Surrogate-model predictions for possibly hypothetical materials:

Within ML-r2SCAN+rVV10, Pd(111) on Hf-ended HfB2(0001) (aluminium diboride structure) (remark: this method failed a lab check) is found to have an interfacial cleavage energy of 5.66 J m⁻².
CuZn(110) on top of Ta2C(01−11) (anti-CdI2 type) was studied in ML-r2SCAN+rVV10 (remark: this method failed a lab check), where its interfacial cleavage energy equals 3.07 J m⁻².
Os(0001) on YF3(111) (β-YF3 structure) was studied in ML-r2SCAN+rVV10 (remark: this method failed a lab check), where its interfacial cleavage energy equals 0.71 J m⁻².
Within ML-r2SCAN+rVV10, Fe(110) on top of YTaO4(010) (M′-fergusonite type) (remark: this method failed a lab check) is found to have an interfacial cleavage energy of 1.15 J m⁻².
Pb(111) on NbB(010) (CrB structure) was studied in ML-r2SCAN+rVV10 (remark: this method failed a lab check), where its interfacial cleavage energy equals 2.60 J m⁻².
Zr(0001) on SnO2(110) (rutile structure) was studied in ML-r2SCAN+rVV10 (remark: this method failed a lab check), where its interfacial cleavage energy equals 4.50 J m⁻².
Bi(0001) on top of BaF2(111) (fluorite type) was studied in ML-r2SCAN+rVV10 (remark: this method failed a lab check), where its interfacial cleavage energy equals 0.21 J m⁻².
Within ML-r2SCAN+rVV10, Mg(0001) on top of Ga2O3(100) (β-gallia structure) (remark: this method failed a lab check) is found to have an interfacial cleavage energy of 0.90 J m⁻².
Pd(001) on top of TaN-terminated TaN(10−11) (tungsten carbide structure) was studied in ML-r2SCAN+rVV10 (remark: this method failed a lab check), where its interfacial cleavage energy equals 3.88 J m⁻².
Within ML-r2SCAN+rVV10, Nb(110) on Ta2O5(110) (B-type pentoxide structure) (remark: this method failed a lab check) is found to have an interfacial cleavage energy of 1.96 J m⁻².
Within ML-r2SCAN+rVV10, Ta(110) on top of ReO3(110) (rhenium trioxide type) (remark: this method failed a lab check) is found to have an interfacial cleavage energy of 4.11 J m⁻².
Ni(111) on B-ended TiB2(0001) (aluminium diboride structure) was studied in ML-r2SCAN+rVV10 (remark: this method failed a lab check), where its interfacial cleavage energy equals 5.13 J m⁻².
Ir(001) on top of BaO-terminated BaSnO3(001) (cubic perovskite type) was studied in ML-r2SCAN+rVV10 (remark: this method failed a lab check), where its interfacial cleavage energy equals 1.04 J m⁻².
Within ML-r2SCAN+rVV10, Pb(001) on HfC(110) (rock salt structure) (remark: this method failed a lab check) is found to have an interfacial cleavage energy of 2.21 J m⁻².
Within ML-r2SCAN+rVV10, Pd(001) on top of ZrC(110) (rock salt type) (remark: this method failed a lab check) is found to have an interfacial cleavage energy of 4.43 J m⁻².
Na(110) on top of GeO2(110) (rutile structure) was studied in ML-r2SCAN+rVV10 (remark: this method failed a lab check), where its interfacial cleavage energy equals 1.74 J m⁻².
Within ML-r2SCAN+rVV10, Os(0001) on top of Pt-terminated PtCoO2(0001) (delafossite type) (remark: this method failed a lab check) is found to have an interfacial cleavage energy of 6.15 J m⁻².
Within ML-r2SCAN+rVV10, Be(0001) on top of Pt2Si(101) (ThH2 type) (remark: this method failed a lab check) is found to have an interfacial cleavage energy of 2.85 J m⁻².
AgMg(110) on MgSiN2(100) (β-NaFeO2 structure) was studied in ML-r2SCAN+rVV10 (remark: this method failed a lab check), where its interfacial cleavage energy equals 1.69 J m⁻².
Within ML-r2SCAN+rVV10, CuPd(110) on top of VB(101) (CrB type) (remark: this method failed a lab check) is found to have an interfacial cleavage energy of 3.87 J m⁻².
Within ML-r2SCAN+rVV10, TiN(001) on K-ended KMgF3(001) (cubic perovskite structure) (remark: this method failed a lab check) is found to have an interfacial cleavage energy of 0.31 J m⁻².
Within ML-r2SCAN+rVV10, Al3Sc(111) on Sr-ended SrHfO3(010) (orthorhombic perovskite structure) (remark: this method failed a lab check) is found to have an interfacial cleavage energy of 1.03 J m⁻².
Pt(111) on top of Ti-terminated Ti5Si3(10−11) (Mn5Si3 type) was studied in ML-r2SCAN+rVV10 (remark: this method failed a lab check), where its interfacial cleavage energy equals 5.29 J m⁻².
NiAl(110) on top of SiO2(001) (α-cristobalite structure) was studied in ML-r2SCAN+rVV10 (remark: this method failed a lab check), where its interfacial cleavage energy equals 1.72 J m⁻².
CoAl(110) on TiO2(110) (brookite structure) was studied in ML-r2SCAN+rVV10 (remark: this method failed a lab check), where its interfacial cleavage energy equals 1.19 J m⁻².
Al3Sc(111) on top of OsB2(110) (ruthenium diboride type) was studied in ML-r2SCAN+rVV10 (remark: this method failed a lab check), where its interfacial cleavage energy equals 3.27 J m⁻².
Rh(001) on top of YPO4(100) (zircon type) was studied in ML-r2SCAN+rVV10 (remark: this method failed a lab check), where its interfacial cleavage energy equals 1.01 J m⁻².
Pt(111) on top of Al-terminated Ti2AlC(0001) (211 MAX type) was studied in ML-r2SCAN+rVV10 (remark: this method failed a lab check), where its interfacial cleavage energy equals 4.85 J m⁻².
Within ML-r2SCAN+rVV10, Li(110) on top of MoSi2(001) (molybdenum disilicide type) (remark: this method failed a lab check) is found to have an interfacial cleavage energy of 2.32 J m⁻².
TiN(001) on top of B-terminated MoB2(0001) (rhombohedral MoB2 type) was studied in ML-r2SCAN+rVV10 (remark: this method failed a lab check), where its interfacial cleavage energy equals 2.20 J m⁻².
Within ML-r2SCAN+rVV10, Y(0001) on top of Ca-terminated CaZrO3(010) (orthorhombic perovskite type) (remark: this method failed a lab check) is found to have an interfacial cleavage energy of 1.55 J m⁻².
Ga(010) on Pd2Si(11−21) (Fe2P structure) was studied in ML-r2SCAN+rVV10 (remark: this method failed a lab check), where its interfacial cleavage energy equals 2.38 J m⁻².